Estimates, from a fitted model

ML-estimated coefficient of thermal expansion [10⁻⁶/K]:
Rb2Au3I8ClO25: 26.9
Sb₃VZn₂: 10.0
HgSc2O4: 7.6
SrC₆O₁₀: 20.1
Rb₂Li₂P₂O₇: 23.7
RbSrAlF6: 19.7
AlAs₂S₂: 14.3
SSb₂O₆ [C2/m]: 16.7
Mn₁.₄Rh₀.₆ [Pm3̄m]: 12.9
AlAs₀.₉N₀.₁: 4.9
Si3BaZnO8: 7.3
S₇SnSr₅: 14.8
InFe3S2: 14.9